compound; theory; remark; result
Al0.37Si0.34Y0.29O1.67 glass; ML-r2SCAN; a learned potential made the glass; predicted electronic gap counting tail states 4.53 eV
Ga0.18Sb0.23Te0.06Se0.17S0.36 glass; ML-r²SCAN+D3; a learned potential made the glass; predicted Eg excluding tail states 1.62 eV
amorphous Si16Sb7Se61Te16; ML-HSE06; a learned potential made the glass; predicted Eg excluding tail states 2.00 eV
Ge0.32Si0.13S0.55 glass; ML-HSE06; a learned potential made the glass; predicted Eg excluding tail states 2.51 eV
Ti0.57Si0.36Y0.07O1.965 glass; ML-r2SCAN; a learned potential made the glass; predicted electronic gap counting tail states 3.04 eV
amorphous Se93Sr7 oxide; ML-HSE06; a learned potential made the glass; predicted electronic gap counting tail states 4.17 eV
AlSiOxNy glass (Al:Si = 56:44, O:N = 79:21); ML-HSE06; a learned potential made the glass; predicted electronic gap counting tail states 4.53 eV
Ga0.03Si0.1Te0.87 glass; ML-r²SCAN+D3; a learned potential made the glass; predicted Eg excluding tail states 0.95 eV
Ge0.15Sb0.37Te0.06S0.42 glass; ML-HSE06; a learned potential made the glass; predicted Eg excluding tail states 1.74 eV
Ge0.11Si0.05Se0.84 glass; ML-HSE06; a learned potential made the glass; predicted Eg excluding tail states 2.37 eV
SiLaTiOxNy glass (Si:La:Ti = 73:21:6, O:N = 67:33); ML-HSE06; a learned potential made the glass; predicted electronic gap counting tail states 3.66 eV
Ga0.24Si0.23As0.06S0.47 glass; ML-HSE06; a learned potential made the glass; predicted Eg excluding tail states 2.55 eV
As0.23Sb0.24Te0.15Se0.38 glass; ML-r²SCAN+D3; a learned potential made the glass; predicted Eg excluding tail states 1.32 eV
amorphous Ge55Al45 oxide; ML-HSE06; a learned potential made the glass; predicted electronic gap counting tail states 4.74 eV
LaGaOxNy glass (La:Ga = 65:35, O:N = 73:27); ML-r2SCAN; a learned potential made the glass; predicted electronic gap counting tail states 2.65 eV
Ti0.63Si0.29Y0.08O1.96 glass; ML-r2SCAN; a learned potential made the glass; predicted electronic gap counting tail states 3.00 eV